{"compound": "Cl4 H16 O2 S13", "space_group": "P-1", "method": "ML-r2SCAN+rVV10", "mh* [m_0]": 9.9}
{"compound": "Mg2Pt3O8", "space_group": "C2/m", "method": "ML-r²SCAN", "mh* [m_0]": 2.92}
{"compound": "Ac3 Ga1 La1 S12 Tl3", "space_group": "P63mc", "method": "ML-r²SCAN", "mh* [m_0]": 1.72}
{"compound": "ScGa2YO6", "space_group": "C2/c", "method": "ML-r²SCAN", "mh* [m_0]": 2.56}
{"compound": "As2 Au1 Cs4 In1", "space_group": "C2/m", "method": "ML-r2SCAN+rVV10", "mh* [m_0]": 1.77}
{"compound": "Lu2 S1 Se2", "space_group": "Immm", "method": "ML-r2SCAN+rVV10", "mh* [m_0]": 0.54}
{"compound": "Al4 Ba1 O7", "space_group": "Pmn21", "method": "ML-r²SCAN", "mh* [m_0]": 7.4}
{"compound": "Ag1 P2 Se6 Tm1", "space_group": "P-31c", "method": "ML-r2SCAN+rVV10", "mh* [m_0]": 1.97}
{"compound": "ZrTi3O8", "space_group": "P2", "method": "ML-r²SCAN", "mh* [m_0]": 2.98}
{"compound": "Cl1 N1 O7 Ti1", "space_group": "I4/m", "method": "ML-r2SCAN+U", "mh* [m_0]": 7.9}
{"compound": "C14H26TiO20S2", "space_group": "P-1", "method": "ML-r2SCAN+U+rVV10", "mh* [m_0]": 10.4}
{"compound": "Bi4 In2 Se3 Te6", "space_group": "Imm2", "method": "ML-r2SCAN+rVV10", "mh* [m_0]": 0.39}
{"compound": "La1 Mg1 O4 Y1", "space_group": "P-3m1", "method": "ML-r²SCAN", "mh* [m_0]": 2.21}
{"compound": "Ca1 Mn3 O6", "space_group": "P21/c", "method": "ML-r2SCAN+U", "mh* [m_0]": 10.4}
{"compound": "Ba2BiSb5O13", "space_group": "I-4", "method": "ML-r²SCAN", "mh* [m_0]": 3.7}
{"compound": "Ca2 Mo1 Na3 O6", "space_group": "C2/m", "method": "ML-r2SCAN+U+rVV10", "avg. mh* [m_0]": 16.6}
{"compound": "S3 Sr4 Te9 Tl6 Zr2", "space_group": "P1", "method": "ML-r2SCAN+rVV10", "mh* [m_0]": 0.60}
{"compound": "Ge2 Li2 Mn1 Ni1 O8", "space_group": "C2/m", "method": "ML-r2SCAN+U", "mh* [m_0]": 3.6}
{"compound": "Ga1 O1 P1 Zn1", "space_group": "P21/c", "method": "ML-r2SCAN+rVV10", "mh* [m_0]": 0.52}
{"compound": "Cs15 K5 S2 Se6 Te2", "space_group": "I4/m", "method": "ML-r2SCAN+rVV10", "mh* [m_0]": 4.5}
{"compound": "HfMn2O4", "space_group": "P21/m", "method": "ML-r2SCAN+U", "mh* [m_0]": 3.3}
{"compound": "Ba1 Cd2 Fr2 S4", "space_group": "C2/m", "method": "ML-r2SCAN+rVV10", "mh* [m_0]": 1.53}
{"compound": "Mg3 Se2 Te1", "space_group": "Cc", "system": "carriers: both", "method": "ML-HSE06 with spin-orbit coupling where it matters, averaged at 300 K", "direction-averaged hole mass from HSE06 [m_0]": 1.16}
{"compound": "At2 Ge1 Y2", "space_group": "P-3m1", "method": "ML-r2SCAN+rVV10", "mh* [m_0]": 0.72}